compound & symmetry & system & functional & remark & result \\
\hline
trigonal Si$_{3}$N$_{4}$(10-10) on cubic BaSnO$_{3}$(110) & - & - & ML-r2SCAN+rVV10 with HSE06 band edges & - & valence band offset (Si$_{3}$N$_{4}$ relative to BaSnO$_{3}$) 1.75 eV \\
film of cubic PtSn$_{2}$(110) on monoclinic HgCdO$_{2}$(11-1) & - & - & ML-r2SCAN+rVV10 with HSE06 band edges & this method failed a lab check & electron Schottky barrier 0.03 eV \\
LaScNi$_{10}$ intermetallic & P4/nbm, #125 & - & ML-r2SCAN meta-GGA & - & bare plasma frequency ω$_{pl}$ 3.29 eV \\
cubic SrTe(100) on top of cubic SrTiO$_{3}$(110), lattice match 2 & - & - & ML-r2SCAN+rVV10 & this method failed a lab check & W$_{sep}$ 0.58 J/m² \\
interface between BO$_{1.29}$N$_{0.14}$ and Si & - & - & ML-r2SCAN with hybrid band edges & a learned potential made the glass; this method failed a lab check & conduction band offset (B$_{1}$O$_{1.29}$N$_{0.14}$ relative to Si) 3.58 eV \\
amorphous Ca0.7Sc0.3O1.15 on GaN & - & - & ML-r2SCAN with hybrid band edges & a learned potential made the glass; this method failed a lab check & conduction band offset (Ca$_{0.7}$Sc$_{0.3}$O$_{1.15}$ relative to GaN) 1.36 eV \\
silver bismuth tungstate & C2/m, #12 & - & ML-r2SCANh & - & electronic contribution to the dielectric constant 4.89 \\
Y5Hf6Zr5C8N8 & R3m & - & ML-HSE06 hybrid DFT & - & estimated band gap 0.00 eV \\
melt-quenched amorphous Lu$_{0.72}$N$_{0.28}$ (2.615 g/cm3) & - & - & ML-r2SCAN+rVV10 & a learned potential made the glass & elastic modulus (E) 103 GPa \\
Sm$_{3}$Ti$_{3}$Fe$_{2}$TcGe$_{3}$ & P4/nmm, #129 & - & ML-r2SCAN meta-GGA & - & modulus of rigidity (G) 47.3 GPa \\
Zr$_{6}$N$_{2}$H & Pnnm, #58 & - & ML-r2SCAN meta-GGA & - & estimated band gap 0.00 eV \\
In$_{0.4375}$Al$_{0.5625}$As/In$_{0.9375}$Ga$_{0.0625}$P interface, (001) orientation, at the in-plane lattice constant of GaAs & - & - & ML-HSE06 with spin–orbit coupling & this method failed a lab check & conduction band offset (In$_{0.9375}$Ga$_{0.0625}$P relative to In$_{0.4375}$Al$_{0.5625}$As) -0.36 eV \\
monolayer PtSe2 on Os(0001) & - & - & ML-r2SCAN+rVV10 & - & work per unit area to rigidly separate the interface 1.75 J/m² \\
sodium silver neptunium telluride NaAgNpTe$_{3}$ & P2$_{1}$/m, #11 & - & ML-r2SCAN meta-GGA & - & m$_{e}$* 7.4 m₀ \\
CdTaTiON$_{3}$(110) surface & P-4m2, #115 & - & ML-r2SCAN meta-GGA & - & VBM depth below vacuum 5.04 eV \\
AcGeSe$_{3}$(011) surface & P2$_{1}$/c, #14 & - & ML-r2SCAN+rVV10 & - & VBM depth below vacuum 5.17 eV \\
GaAlN2 & Pmc21 & Ge on Al's site & ML-DD-RSH-CAM & further charges may be stable & donor level (0/+1) above E$_{v}$ 4.97 eV \\
Tb$_{3}$Y$_{5}$As$_{6}$S$_{2}$ & I4/m, #87 & - & ML-r2SCAN+rVV10 & 4f levels left out & estimated band gap 0.00 eV \\
beryllium aluminum oxide Be$_{15}$Al$_{4}$O$_{21}$ & P31m, #157 & - & ML-HSE06 hybrid DFT & - & estimated band gap 8.59 eV \\
C$_{11}$H$_{15}$SrO$_{2}$ & P2$_{1}$, #4 & - & ML-HSE06 hybrid DFT & - & estimated band gap 4.57 eV \\
film of cubic RhSi(100) on rhombohedral CaGa$_{2}$As$_{2}$(11-20) & - & - & ML-r2SCAN+rVV10 with HSE06 band edges & this method failed a lab check & electron Schottky barrier 0.84 eV \\
amorphous As54Te41Se5 & - & - & ML-r2SCAN+D3 & a learned potential made the glass & formation energy per atom (ΔE$_{f}$) 0.12 eV atom⁻¹ \\
Fe$_{6}$Al intermetallic & R-3m, #166 & - & ML-r2SCAN, quasi-harmonic to first order & - & average linear CTE at 300 K (r2SCAN) 11.5 ppm/°C \\
Nb(100)/single-layer MoSSe (Se side down) junction & - & - & ML-r2SCAN+rVV10 with HSE06 band edges & this method failed a lab check & electron Schottky barrier 0.82 eV \\
scandium cobalt gallium carbide Sc$_{2}$CoGaC & P4/mmm, #123 & (101) slab & ML-r2SCAN meta-GGA & - & workfunction 3.47 eV \\
HfO$_{2}$–crystalline Nb$_{3}$Al interface & - & - & ML-r2SCAN meta-GGA & a learned potential made the glass; this method failed a lab check & effective metal work function 3.76 eV \\
zinc indium oxide Zn$_{2}$In$_{2}$O$_{5}$ & R3m, #160 & neutral oxygen vacancy (V$_\text{O}$), O-rich limit & ML-r2SCAN meta-GGA & - & E$_{form}$ 3.43 eV \\
sodium neodymium osmium oxide NaNd$_{2}$OsO$_{6}$ & P2$_{1}$/c, #14 & neutral oxygen vacancy (V$_\text{O}$), O-rich limit & ML-r2SCAN meta-GGA & - & E$_{form}$ 4.83 eV \\
Cs$_{2}$Zr$_{3}$OF$_{12}$ & R-3m, #166 & 300 K & ML-r2SCAN meta-GGA & - & κ$_{lat}$ without phonon-isotope scattering 1.34 W/m·K \\
NbN(100)/single-layer WSSe (S side down) junction & - & - & ML-r2SCAN+rVV10 with HSE06 band edges & this method failed a lab check & electron Schottky barrier 0.31 eV \\
(Ge,Ba)O$_{x}$-inserted amorphous SiO$_{2}$/HfO$_{2}$ (inserted cations: 75% Ge, 25% Ba) & - & - & ML-r2SCAN meta-GGA & a learned potential made the glass; this method failed a lab check; the HfO2 is largely crystalline & threshold voltage shift -0.517 V \\
barium magnesium ruthenium telluride BaMgRuTe$_{6}$ & P312, #149 & - & ML-r2SCAN+U and HSE06 & - & static k value 20.0 \\